Learned estimates of DFT results for materials that may not exist (not simulated directly).

With ML-r2SCAN+rVV10, we obtain for Li(110) on AlF3(01−12) (rhombohedral trifluoride structure) (remark: this method failed a lab check) a work of separation of 1.02 J/m².
With ML-r2SCAN+rVV10, we obtain for La(111) deposited on baddeleyite-structured ZrO2(−111) (remark: this method failed a lab check) a work of separation of 1.67 J/m².
Calculations on CuZn(110) deposited on Li2CO3(001) with ML-r2SCAN+rVV10 (remark: this method failed a lab check) yield a work of separation of 0.34 J/m².
With ML-r2SCAN+rVV10, we obtain for Y(0001) deposited on KCl(110) (remark: this method failed a lab check) a work of separation of 0.56 J/m².
With ML-r2SCAN+rVV10, we obtain for In(101) deposited on Sr-ended SrMoO3(001) (remark: this method failed a lab check) a work of separation of 0.89 J/m².
With ML-r2SCAN+rVV10, we obtain for Rh(111) deposited on ZnO(10−10) (remark: this method failed a lab check) a work of separation of 1.86 J/m².
With ML-r2SCAN+rVV10, we obtain for Al(111) on ZrO2(110) (polar orthorhombic hafnia structure) (remark: this method failed a lab check) a work of separation of 1.45 J/m².
With ML-r2SCAN+rVV10, we obtain for Y(0001) deposited on ZrSi(210) (remark: this method failed a lab check) a work of separation of 2.67 J/m².